Surrogate-model predictions (not calculations)

| crystal | theory | remark | result |
|---|---|---|---|
| amorphous SiAlTiOx (Si:Al:Ti = 72:15:13) | ML-HSE | a learned potential made the glass | estimated E_gap (incl. tail states) 4.67 eV |
| amorphous Si56Y26Sr18 oxynitride with 10% N | ML-HSE | a learned potential made the glass | estimated E_gap (incl. tail states) 4.86 eV |
| amorphous SiYLaOx (Si:Y:La = 62:29:9) | ML-HSE | a learned potential made the glass | estimated E_gap (incl. tail states) 5.81 eV |
| amorphous Y-Ta-Si-O-N (cation ratio Y:Ta:Si = 38:33:29, N/(N+O) = 0.25) | ML-r²SCAN | a learned potential made the glass | estimated E_gap (incl. tail states) 3.05 eV |
| amorphous Ga–Al–Sb–S (20 at.% Ga, 10 at.% Al, 16 at.% Sb and 54 at.% S) | ML-r²SCAN+D3 | a learned potential made the glass | estimated electronic gap not counting tail states 1.92 eV |
| amorphous Ge–As–Se (27 at.% Ge, 5 at.% As and 68 at.% Se) | ML-HSE | a learned potential made the glass | estimated electronic gap not counting tail states 2.32 eV |
| amorphous Ge–Si–S (21 at.% Ge, 7 at.% Si and 72 at.% S) | ML-HSE | a learned potential made the glass | estimated electronic gap not counting tail states 3.22 eV |
| amorphous SiTaAlOx (Si:Ta:Al = 59:32:9) | ML-HSE | a learned potential made the glass | estimated E_gap (incl. tail states) 5.03 eV |
| amorphous AlLaSiTiOx (Al:La:Si:Ti = 39:29:24:8) | ML-HSE | a learned potential made the glass | estimated E_gap (incl. tail states) 5.00 eV |
| amorphous Si60Al26Ti9Mg5 oxide | ML-r²SCAN | a learned potential made the glass | estimated E_gap (incl. tail states) 3.21 eV |
| amorphous Ge–As–Se (21 at.% Ge, 6 at.% As and 73 at.% Se) | ML-r²SCAN+D3 | a learned potential made the glass | estimated electronic gap not counting tail states 1.78 eV |
| amorphous Ga–Ge–S (6 at.% Ga, 68 at.% Ge and 26 at.% S) | ML-r²SCAN+D3 | a learned potential made the glass | estimated electronic gap not counting tail states 1.37 eV |
| amorphous Mg-Si-Y-O-N (cation ratio Mg:Si:Y = 51:44:5, N/(N+O) = 0.12) | ML-r²SCAN | a learned potential made the glass | estimated E_gap (incl. tail states) 3.60 eV |
| amorphous Ge–As–Sb–Te–Se (37 at.% Ge, 7 at.% As, 17 at.% Sb, 24 at.% Te and 15 at.% Se) | ML-r²SCAN+D3 | a learned potential made the glass | estimated electronic gap not counting tail states 1.05 eV |
| amorphous Y-Si-Al-Ti-O-N (cation ratio Y:Si:Al:Ti = 45:36:13:6, N/(N+O) = 0.36) | ML-HSE | a learned potential made the glass | estimated E_gap (incl. tail states) 3.73 eV |
| amorphous Ta37Si32Ti31 oxide | ML-r²SCAN | a learned potential made the glass | estimated E_gap (incl. tail states) 3.30 eV |
| amorphous Si-Ti-O-N (cation ratio Si:Ti = 87:13, N/(N+O) = 0.29) | ML-r²SCAN | a learned potential made the glass | estimated E_gap (incl. tail states) 2.04 eV |
| amorphous lanthanum aluminum gallium oxide (La₀.₄₄Al₀.₃₅Ga₀.₂₁O₁.₅) | ML-r²SCAN | a learned potential made the glass | estimated E_gap (incl. tail states) 3.96 eV |
| amorphous tantalum aluminum oxide (Al/(Ta+Al) = 0.24) | ML-HSE | a learned potential made the glass | estimated E_gap (incl. tail states) 4.66 eV |
| amorphous Si65La29Ti6 oxynitride with 22% N | ML-HSE | a learned potential made the glass | estimated E_gap (incl. tail states) 3.92 eV |
| amorphous Ga–As–Te–S (19 at.% Ga, 10 at.% As, 10 at.% Te and 61 at.% S) | ML-r²SCAN+D3 | a learned potential made the glass | estimated electronic gap not counting tail states 1.42 eV |
| amorphous Sb23Te77 | ML-r²SCAN+D3 | a learned potential made the glass | estimated electronic gap not counting tail states 0.85 eV |
| amorphous GeYLaOx (Ge:Y:La = 71:20:9) | ML-r²SCAN | a learned potential made the glass | estimated E_gap (incl. tail states) 3.75 eV |
| amorphous Ge–Si–Sb (28 at.% Ge, 6 at.% Si and 66 at.% Sb) | ML-HSE | a learned potential made the glass | estimated electronic gap not counting tail states 1.28 eV |